Wherever a method is named below, the value is a machine-learned estimate of what it would give, not a calculation or measurement. Some random noise has been added.

For the interfacial work of separation for an overlayer of Os(0001) on PtCoO2(01-12) with 7.2e14 atoms/cm² of N at the buried interface (remark: this method has passed no lab check, and failed one on pairs that react), the estimated r2SCAN+rVV10 value is 1.72 J/m2.
As for the Al(001)/Al-terminated AlB2(0001) stack with 8.6e14 Cl atoms per square centimetre between the layers (remark: not checked against measurements), the relaxed work of separation with estimated r2SCAN comes out at about 0.2 J/m2.
In the case of an extra Zn atom between lattice sites at the ZrSi/Ge(001) interface (remark: an idealized interface), the dopant segregation energy (positive if the dopant prefers the semiconductor interior to every interface site) from estimated r2SCAN is about -2.6 eV.
Estimated HSE06 binding energy (neutral defects, energy cost of separating the pair) for Y on Si's site next to interstitial Ta in diamond cubic Si (Fd-3m): about 2.4 eV.
Property: work of separation (relaxed, with the impurity staying on whichever surface gives the lower energy); system: the K(110)/LaB6(111) interface with P impurities at 1.1e15 cm⁻² (remark: not checked against measurements); estimated r2SCAN value: 0.8 J/m2.
Estimated r2SCAN puts the best-site segregation energy (interface minus semiconductor interior) for one Al atom in an interstitial position where Ta5Si3 (relaxed from COD 1528331) meets SiGe(001) (remark: an idealized interface) at -3.14 eV.
The segregation energy (minimum dopant energy over interface sites minus its energy within the semiconductor) that estimated r2SCAN assigns to one B atom in an interstitial position at the buried interface of Sn-covered SiGe(001) (remark: an idealized interface) is about -1.78 eV.
Applied to the Li–Pt complex (Li_Al–Pt_i) in AlN, estimated HSE06 gives the association energy (neutral pair from neutral constituents, > 0 is attractive) as 6.26 eV.
With exchange and correlation described by estimated HSE06, the binding energy (positive if they attract) (between neutral defects) for Cl on O's site next to interstitial vanadium in theta-Al2O3 (C2/m) is -0.9 eV.
For the work of separation after relaxation for Nb(110) bonded to tetragonal zirconia-type ZrO2(101) with a sheet density of 4.4e14 H atoms per cm² in between (remark: this method failed a lab check: a work of adhesion's change between two substrates), the estimated r2SCAN+rVV10 value is 1.9 J/m2.
